Within ML-r2SCAN+rVV10 with HSE06 band edges, YSi2(001) (I4_1/amd) deposited on RbLuO2(0001) (R-3m) (remark: this method failed a lab check) is found to have an E_F − E_v at the interface of 0.76 eV.

Within ML-r2SCAN, Pd4SnSi3 (Pm, monoclinic) is found to have an interband imaginary permittivity ε″ at 1.25 eV of 16.4.

Within ML-r2SCAN+rVV10 shifted to the HSE06 gap, Rb2NiP2 (Cmcm, orthorhombic) is found to have an optical absorption edge at 1 μm⁻¹ (direct transitions only) of 2.15 eV.

ZrMn2GeC (Cmcm, orthorhombic) was studied in ML-r2SCAN, where its product of resistivity and mean free path equals 26.0 ×10⁻¹⁶ Ω m².